Approximate values from a learned model for materials that may not exist (not simulated directly).

Within ML-r2SCAN+rVV10, calcium indium sulfide (0001) (R-3m, rhombohedral) is found to have a VBM depth below vacuum of 5.8 eV.
Within ML-r2SCANh, ordered Si1.75Ge0.25BAs (P32, trigonal) is found to have an optical permittivity ε_opt of 11.
MnN2Cl2 (31-1) (C2/m, monoclinic) (from the bulk band edges) was studied in ML-r2SCAN+rVV10, where its VBM depth below vacuum equals 6.9 eV.
the interface of Cd0.4375Mg0.5625S0.4375Te0.5625 with Cd0.6875Mg0.3125Se0.875Te0.125, strained to In0.75Al0.25Sb (001) was studied in ML-HSE06 with spin–orbit coupling (remark: this method failed a lab check), where its VBM of the first layer relative to the second layer equals 0.1 eV.
amorphous W38Si39Sc18Y5 oxide was studied in ML-r2SCAN (remark: a learned potential made the glass), where its formation energy equals -2.8 eV per atom.
Tl2GeBr2 (R-3m, rhombohedral) was studied in ML-r2SCAN+rVV10, where its effective mass (holes) equals 0.4 m_e.
Within ML-r2SCAN, a Zr/a-ZrO2 stack, with 2 interfacial O atoms per nm² (remark: a learned potential made the glass; this method failed a lab check) is found to have an effective work function of 3.6 eV.
Within ML-r2SCAN, GdNaSi2N4 (I-4, tetragonal) is found to have a conduction-band effective mass of 4 m_e.
Within ML-r2SCAN with hybrid band edges, a-SnO2 in contact with WSe2 monolayer (remark: a learned potential made the glass; this method failed a lab check) is found to have a conduction band discontinuity (barrier for electrons) of -1.8 eV.
BiAsSe3 (001) (Pnma, orthorhombic) (from the bulk band edges) was studied in ML-HSE06, where its VBM depth below vacuum equals 5.6 eV.
PNbO5 (011) (Pnma, orthorhombic) was studied in ML-r2SCAN, where its VBM depth below vacuum equals 8.7 eV.
Within ML-r2SCAN with HSE06 band edges, a Ge-on-Al antisite defect (GeAl) in AlCuGeSe4 (I-4, tetragonal) (remark: further charges may be stable) is found to have a (0/−1) level relative to the valence band maximum of 1.6 eV.
a-Sc0.7Mg0.3O1.35 in contact with InAlAs2 was studied in ML-r2SCAN with hybrid band edges (remark: a learned potential made the glass; this method failed a lab check), where its conduction band discontinuity (barrier for electrons) equals 1.9 eV.
Within ML-r2SCAN+rVV10 with HSE06 band edges, La4Ti3O12(0001) (R-3) covered by Zr3Al3C5(0001) (P63/mmc) (remark: this method failed a lab check) is found to have an n-type SBH of 0.4 eV.
VSc9Se4S6 (Cmcm, orthorhombic) was studied in ML-r2SCAN, where its estimated electronic band gap equals 0.0 eV.
Within ML-r2SCAN, calcium zirconium hexafluoride (10-14) (R-3, rhombohedral) (from the bulk band edges) is found to have a VBM depth below vacuum of 10.4 eV.
Within ML-r2SCAN, CuGa3Zr2P4 (Amm2, orthorhombic) is found to have an unscreened plasma frequency of 3.6 eV.
Os3Ru on amorphous HfO2 was studied in ML-r2SCAN (remark: a learned potential made the glass), where its work of separation W_sep without relaxation equals 2.2 J m⁻².
Within ML-r2SCAN+rVV10, SnBa3O (001) (Pnma, orthorhombic) is found to have a surface energy γ of 0.6 J m⁻².
RhScSrS4 (01-15) (R3m, rhombohedral) was studied in ML-RPBE, where its adsorption energy of atomic hydrogen at the GGA-RPBE level equals -0.3 eV.
BL CuI2 was studied in ML-r2SCAN+rVV10 (remark: this method failed a lab check), where its reversible work of separation per unit interface area equals 0.24 J m⁻².
Within an ML model of a dielectric-dependent hybrid with spin–orbit coupling, the interface of Ba0.5Pb0.5SnO3 with SrGeO3, strained to Ba0.5Pb0.5SnO3 (001) (remark: this method failed a lab check) is found to have a VBM of the first layer relative to the second layer of -0.3 eV.
Within ML-r2SCAN, PdBaSi4 (C2/m, monoclinic) is found to have an enthalpy of formation of -0.4 eV per atom.
Within ML-r2SCAN, BiInPt2 (11-22) (P-6m2, hexagonal) is found to have a surface energy γ of 1.0 J m⁻².